Surrogate-model predictions

monoclinic Ga2O3, single Fe atom replacing Ga in the first coordination shell of B substituting for Ga by ML-predicted HSE06 -> binding energy when E_F lies at mid-gap 0.08 eV
wurtzite GaN, Re_Ga substitutional defect next to O substituting for N by estimated HSE06 -> binding energy, neutral complex from neutral partners 1.11 eV
hexagonal GeO2, S on O's site next to Y on Ge's site by ML-predicted HSE06 (remark: shallow levels aren't counted) -> energy of the +1/0 transition above the valence band top 2.47 eV
wurtzite AlN, single Cd atom replacing Al and La at a site normally held by Al on neighbouring sites by estimated HSE06 -> binding energy of the complex formed via Cd_Al(0) + La_Al(+1) → Cd_Al–La_Al(+1) 0.32 eV
monoclinic HfO2 (P21/c), complex of selenium at an oxygen site and a chromium atom at an interstitial site by surrogate HSE06 -> charge-conserving binding energy for Se_O(+2) + Cr_i(+3) → Se_O–Cr_i(+5) -0.82 eV
beta-Si3N4, Al_Si-Y_Si pair by ML-HSE06 (remark: shallow levels aren't counted) -> charge transition level (-1/-2) below the conduction band minimum 4 eV
cubic Sc2O3 (Ia-3), nearest-neighbour pair of the Zn-on-Sc substitution and a single H interstitial by surrogate HSE06 (remark: shallow levels aren't counted) -> 0/-2 charge-state transition energy above the VBM 4.2 eV
diamond, Mg-on-C substitution and the Se-on-C substitution side by side by surrogate HSE06 -> binding energy (positive if they attract) (Mg_C(-2) + Se_C(+1) → Mg_C–Se_C(-1)) 3.61 eV
cubic BN, substitutional Cl on the N sublattice paired with a Ta atom occupying a B site by ML-estimated HSE06 -> equilibrium binding energy at the valence band's top -2.43 eV
monoclinic ZrO2, Ba_Zr-N_O pair by ML-estimated HSE06 -> pair binding energy (Ba_Zr(0) + N_O(+5) → Ba_Zr–N_O(+5)) 1.69 eV
ceria (CeO2) (Fm-3m), nearest-neighbour configuration of Si on the Ce sublattice and a single Sc atom replacing Ce by ML-estimated HSE06 -> reaction energy gain for Sc_Ce(+1) + Si_Ce(+1) → Sc_Ce–Si_Ce(+2) 0.65 eV
4H-SiC (P63mc), antimony replacing a silicon atom next to selenium substituting for silicon by estimated HSE06 -> pair binding energy (Sb_Si(+1) + Se_Si(+2) → Sb_Si–Se_Si(+3)) -0.91 eV
α-quartz SiO2, Ca_Si-F_O complex by ML-estimated HSE06 (remark: shallow levels aren't counted) -> thermodynamic +1/0 level above the valence band 1.38 eV
rock-salt MgO, K_Mg-Mn_i pair by ML-predicted HSE06 (remark: shallow levels aren't counted) -> position of the -1/-2 level above the VBM 6.51 eV
θ-Al2O3, Ga_Al-Ge_Al complex by ML-predicted HSE06 -> Fermi-level-dependent binding energy at mid-gap -0.01 eV
zinc-blende ZnSe, Ga on Zn's site next to In on Zn's site by ML-predicted HSE06 -> binding energy with pair and constituents neutral 0.46 eV
zircon, ZrSiO4, vacancy of Si next to interstitial Na by ML-predicted HSE06 -> binding energy of the pair in charge state +1 1.6 eV
anatase TiO2 (I41/amd), C_O-O_Ti complex by estimated HSE06 -> binding energy (positive if they attract) (between neutral defects) 3.76 eV
Si (Fd-3m), interstitial Sb, q = -1, diamond-cubic by ML-predicted r2SCAN -> migration enthalpy 0.83 eV
bixbyite Y2O3, one N atom in an interstitial position and a single Ag atom replacing Y on neighbouring sites by ML-HSE06 -> reaction energy gain for Ag_Y(-2) + N_i(-1) → Ag_Y–N_i(-3) -0.12 eV
hafnon, HfSiO4, substitutional N on the O sublattice paired with interstitial K by ML-predicted HSE06 (remark: shallow levels aren't counted) -> energy of the 0/-2 transition below the conduction band bottom 0.69 eV
2H-WS2 (P63/mmc), Li_W-N_i pair by ML-estimated HSE06 -> pair binding energy for a Fermi level at mid-gap 1.83 eV
B4 ZnO, Cr interstitial beside Ta substituting for Zn by ML-predicted HSE06 (remark: shallow levels aren't counted) -> transition level above valence band (+5/+4) 0.55 eV
hexagonal La2O3 (P-3m1), substitutional W on the La site and an extra H atom between lattice sites side by side by surrogate HSE06 (remark: shallow levels aren't counted) -> thermodynamic charge transition level (-2/-3) from the valence band 4.89 eV